Values estimated by a neural network for real and hypothetical materials (not calculations)

Calculations on the (010) surface of Y6Fe2Hg (space group Immm) with ML-r2SCAN meta-GGA yield a work function of 2.86 eV.
With ML-r2SCAN+rVV10, we obtain for a hexagonal CaIn₂P₂(0001)/orthorhombic BaAu₂P₄(001) junction (remark: this method failed a lab check) a work of separation per unit area of 1.69 J m-2.
With ML-r2SCAN+rVV10, we obtain for AuHf₂Se₄(310) surface (space group Fd3̄m) a work function of 4.58 eV.
Calculations on the point defect v(H)× in P₁₄H₂₀Br₃IN₂ (space group C2/c) (H-rich conditions) with ML-r2SCAN+rVV10 yield a ΔEf of 1.25 eV.
With ML-HSE06 hybrid DFT, we obtain for the (101) surface of BaMoO2F4 (space group P1) (from the bulk band edges) an E_vac − E_VBM of 9.34 eV.
With ML-r2SCAN with HSE06's shift, we obtain for non-crystalline Hf₀.₅₉Al₀.₄₁OxNy (N/(N+O) = 0.52) (remark: a learned potential made the glass; this method failed a lab check) an estimated E_Tauc of 3.52 eV.
With an ML model of a learned potential, we obtain for non-crystalline Ga₁₁S₆Se₈₃ a mass per unit volume of 4.10 g cm⁻³.
Calculations on Al₅SnAs₃Te (space group Cm) with ML-r2SCAN meta-GGA yield a K0 of 63 GPa.
With ML-r2SCAN+rVV10 with HSE06 band edges, we obtain for monolayer ZrNCl/Cd(0001) (remark: this method failed a lab check) an n-type Schottky barrier of 0.12 eV.
Calculations on Nb₃Al₂ (space group I4/mmm) with ML-r2SCAN meta-GGA yield a free-carrier plasma frequency of 4.40 eV.
Calculations on Cu3Au(111) on CaZrO3(001) (orthorhombic perovskite structure) with ML-r2SCAN+rVV10 with HSE06 band edges yield an n-type Schottky barrier of 2.08 eV.
Calculations on La migration by the interstitial mechanism in La5ScCa4 (space group P4/mmm) (path: the easiest) with ML-r2SCAN on a learned potential's paths yield a migration barrier Em of 0.26 eV.
With ML-r2SCAN meta-GGA, we obtain for La(IO3)3 (space group Cc) a K0 of 31.5 GPa.
Calculations on Lu₂Pd₃S₆(211) surface (space group Im3̄m) (from the bulk band edges) with ML-HSE06 hybrid DFT yield an E_vac − E_VBM of 6.30 eV.
With ML-HSE06 hybrid DFT, we obtain for interstitial Rb in RbH (space group Fm-3m) (remark: further charges may be stable) a donor level (0/1+) above Ev of 3.87 eV.
With ML-r2SCAN+rVV10, we obtain for Bi₂RuO₅ (space group P1) a modulus of elasticity in shear of 37.9 GPa.
Calculations on CrSe₂ (space group P3̄m1) with ML-optB86b-vdW yield an estimated VBM–CBM gap of 0.00 eV.
Calculations on Nd₈Al₈C₇N₆O₉ (space group R3m) with an ML model of a calculation of effective masses (r2SCAN on HSE06's structure, without spin-orbit coupling) yield a ⟨mh*⟩ of 1.02 m₀.
With ML-r2SCAN+U, we obtain for CaCeMnCrO₆(100) surface (space group P2₁) an E_vac − E_VBM of 5.08 eV.
Calculations on a neutral Co vacancy in Co3In3Si (space group C2/c) (Co-rich) with ML-r2SCAN meta-GGA yield a ΔEf of 0.23 eV.
Calculations on SrZr₀.₇₅Ti₀.₂₅O₃/SrZr₀.₇₅Hf₀.₂₅O₃, (001) orientation, at the in-plane lattice constant of BiScO₃ with an ML model of a dielectric-dependent hybrid + SOC (remark: this method failed a lab check) yield a conduction band lineup (SrZr₀.₇₅Hf₀.₂₅O₃ measured from SrZr₀.₇₅Ti₀.₂₅O₃) of 0.97 eV.
With ML-r2SCAN with HSE06's shift, we obtain for non-crystalline Ta₀.₈Al₀.₂O₂.₃ (remark: a learned potential made the glass; this method failed a lab check) an estimated E_Tauc of 4.74 eV.
With ML-r2SCAN meta-GGA, we obtain for a (100) slab of YO(OH) (space group Pmn2₁) an E_vac − E_VBM of 5.34 eV.
Calculations on a D03 Fe₃Si(110)/tetragonal InGaP₂(112) [zincblende (110)] junction with ML-r2SCAN+rVV10 (remark: this method failed a lab check) yield a work of separation per unit area of 2.32 J m-2.
With ML-r2SCAN with HSE06 band edges, we obtain for the point defect Nbᵢ in NaNb₂PS₁₀ (space group C2/c) (under the most favorable growth conditions for the defect) (remark: further charges may be stable) a formation energy for EF in the middle of the band gap of 3.01 eV.
Calculations on Sr4YbIn2Pd4 (space group P21/m) with ML-r2SCAN meta-GGA yield a modulus of elasticity in shear of 17.3 GPa.
With ML-r2SCAN meta-GGA, we obtain for Pd9Zn2Bi (space group P-4m2) a K0 of 161 GPa.
Calculations on the (11-20) surface of Ge(SO4)2 (space group R3) with ML-r2SCAN meta-GGA yield an E_vac − E_VBM of 9.13 eV.
With ML-HSE06 on a learned potential's paths, we obtain for v(P) migration in Cs₂₀P₁₀Pd₃Pt₂S₄₀ (space group P2) (ion charge: 3, path: the easiest) a migration barrier Em of 1.32 eV.
With ML-HSE06 hybrid DFT, we obtain for the (011) surface of Ba5Se4O (space group Immm) (from the bulk band edges) an E_vac − E_VBM of 4.71 eV.
Calculations on BaAg₉In₂ (space group R3̄m) with ML-r2SCAN meta-GGA yield a free-carrier plasma frequency of 4.35 eV.
Calculations on Hf3Sc3InGa2O15 (space group P21) with ML-r2SCAN meta-GGA yield a formation energy per atom of -3.23 eV per atom.